Surrogate-model predictions for possibly hypothetical materials (not first-principles results)

When the NiSi2 (111)/single-layer GeS junction is calculated with ML-r2SCAN+rVV10 with HSE06 band edges (remark: this method failed a lab check), the φ_Bn is 1.12 eV.
We ran ML-r2SCAN+rVV10 with HSE06 band edges on the Rh (110)/single-layer MoS2 junction (remark: this method failed a lab check) and found that its φ_Bn is 0.85 eV.
When monolayer ZrS3 on Rh(110) is calculated with ML-r2SCAN+rVV10 with HSE06 band edges (remark: this method failed a lab check), the φ_Bn is 0.37 eV.
When the TiSe2/single-layer GaS junction is calculated with ML-r2SCAN+rVV10 with HSE06 band edges (remark: this method failed a lab check), the φ_Bn is 1.86 eV.
We ran ML-r2SCAN+rVV10 with HSE06 band edges on monolayer SnS on ZrC(100) (remark: this method failed a lab check) and found that its φ_Bn is 1.19 eV.
When monolayer SnS on Mg(10-10) is calculated with ML-r2SCAN+rVV10 with HSE06 band edges (remark: this method failed a lab check), the φ_Bn is 0.55 eV.
We ran ML-r2SCAN+rVV10 with HSE06 band edges on the Ni (100)/single-layer antimonene junction (remark: this method failed a lab check) and found that its φ_Bn is 0.94 eV.
We ran ML-r2SCAN+rVV10 with HSE06 band edges on monolayer WSSe (Se side down) on TiTe2 (remark: this method failed a lab check) and found that its φ_Bn is 1.63 eV.
We ran ML-r2SCAN+rVV10 with HSE06 band edges on monolayer HfS2 on NiTe2 (remark: this method failed a lab check) and found that its φ_Bn is 0.28 eV.
We ran ML-r2SCAN+rVV10 with HSE06 band edges on the Os (10-10)/single-layer PtSe2 junction (remark: this method failed a lab check) and found that its φ_Bn is 1.30 eV.
We ran ML-r2SCAN+rVV10 with HSE06 band edges on the Ti2CCl2/single-layer WSSe (Se side down) junction (remark: this method failed a lab check) and found that its φ_Bn is 1.45 eV.
When monolayer WSSe (S side down) on Ru(10-11) is calculated with ML-r2SCAN+rVV10 with HSE06 band edges (remark: this method failed a lab check), the φ_Bn is 0.74 eV.